* I4/mmm HfH2(101) on P-62m SrP(10-10): ML-r2SCAN+rVV10 with HSE06 band edges (remark: this method failed a lab check) φBn 0.18 eV